ML estimates

With ML-r2SCAN+rVV10, we obtain for tetragonal Ca7PbSe6S2 [P4/mmm] a shear modulus of elasticity of 37 GPa.

With ML-DFT-PBEsol, we obtain for rhombohedral Mg4Ag3Ge [R-3m] a shear modulus of elasticity of 23 GPa.

With ML-DFT-r2SCAN, we obtain for Zr3Sn2Tl2 [Pnma] a shear modulus of elasticity of 43 GPa.

With ML-DFT-r2SCAN, we obtain for tetragonal Zr12Co13 [I4/m] a shear modulus of elasticity of 58 GPa.